Compound & Space group & Functional & Modulus of rigidity [GPa] \\
\hline
YReN2 (yttrium rhenium nitride) & P63/mmc & ML-r²SCAN & 111 \\